formula  symmetry  system  method  median free path (heat carriers) [nm]
SrGaTaO5  C2/c  at 300 K  ML-r2SCAN meta-GGA  19.3
cubic MgGd2O4  Fd-3m  at T = 300 K  ML-r2SCAN meta-GGA  129
tetragonal Sr2Zn2SbAsO  I4mm  at T = 300 K  ML-r2SCAN+rVV10  22.1
monoclinic SrGe3S4  Pm  at T = 300 K  ML-r2SCAN meta-GGA  10.9
orthorhombic Tm(OH)2F  Pnma  at T = 300 K  ML-r2SCAN+rVV10  24.1
HgI2  Cmc21  at 300 K  ML-r2SCAN+rVV10  6.1
La3CuSiSe7  P63  at 300 K  ML-r2SCAN+rVV10  37
monoclinic Ba2NiTeO6  P21/c  at T = 300 K  ML-r2SCAN+U  13.6
tetragonal Sr3Ga2O6  I4/mmm  at T = 300 K  ML-r2SCAN meta-GGA  17.5
orthorhombic BeZnS2  Pmn21  at T = 300 K  ML-r2SCAN meta-GGA  224
HfZnSb6S3O21  P-3m1  at 300 K  ML-r2SCAN+U  8.4
monoclinic Pt2CdSiSe2S2  C2  at T = 300 K  ML-r2SCAN meta-GGA  73